Approximate values from a learned model for materials that may not exist (not calculations)

We ran ML-r2SCAN+rVV10 on Ca3SnCl8 in Cmmm and found that its electron effective mass m* is 1.17 m_0.